| formula | symmetry | functional | maximum polar LO phonon wavenumber [cm-1] |
|---|---|---|---|
| Pb3MgSe4 | Cmmm | ML-r²SCAN and r²SCAN+rVV10 | 205 |
| NaCdBiS3 | P1 | ML-r²SCAN | 311 |
| lithium tetrafluoroaurate (LiAuF4) | #140 | ML-r²SCAN | 637 |
| K2Pb3S4 | #69 | ML-r²SCAN and r²SCAN+rVV10 | 278 |
| BaBi4Te4Se4 | #198 | ML-r²SCAN and r²SCAN+rVV10 | 177 |
| P2Te3O11 | P21212 | ML-r²SCAN | 1198 |
| Mn2HgSnSe3S | #8 | ML-r²SCAN | 320 |
| MgSr4O5 | #10 | ML-r²SCAN | 553 |
| EuBi2S4I | #123 | ML-r²SCAN and HSE06 | 295 |
| Rh2C2O4 | #14 | ML-r²SCAN | 1681 |
| Rb3AuGa4 | #59 | ML-r²SCAN | 235 |
| NiMnO2 | #166 | ML-r²SCAN+U and HSE06 | 585 |
| Ca2LuNbO6 | P21/c | ML-r²SCAN | 739 |
| AgBSe2 | I-42d | ML-r²SCAN | 602 |
| Sb2SSe2 | R3m | ML-r²SCAN and r²SCAN+rVV10 | 267 |
| Al2VTe4 | #12 | ML-r²SCAN and HSE06 | 351 |
| RbErCdTe3 | #63 | ML-r²SCAN and r²SCAN+rVV10 | 172 |
| orthorhombic perovskite neodymium gallate | - | ML-r²SCAN+U and HSE06 | 678 |
| Ac(SeO3)F | P21/m | ML-r²SCAN | 883 |
| CuInHfSe3 | #63 | ML-r²SCAN | 218 |
| Ag2MnGeS4 | Pc | ML-r²SCAN | 393 |
| BaMg3(CO3)4 | R32 | ML-r²SCAN and HSE06 | 1638 |
| RbRe2O4F7 | #13 | ML-r²SCAN and r²SCAN+rVV10 | 1037 |
| LiBiZn2O4 | #129 | ML-r²SCAN | 654 |
| Ba3U3Cr2WO17 | P63/mmc | ML-r²SCAN+U and HSE06 | 821 |
| Ba3Zn6Si4TeO20 | #12 | ML-r²SCAN | 1085 |
| NdMgAl3O7 | #67 | ML-r²SCAN | 977 |
| Cu2GaLuTe4 | #121 | ML-r²SCAN+rVV10 and r²SCAN | 217 |
| Ti2CuBSb2O9 | R-3 | ML-r²SCAN and r²SCAN+rVV10 | 1243 |
| FeV(P2Se7)2 | #1 | ML-r²SCAN+U and HSE06 | 507 |
| YPSeSO2 | #1 | ML-r²SCAN and r²SCAN+rVV10 | 1031 |
| CaAl2GeO6 | #2 | ML-r²SCAN | 912 |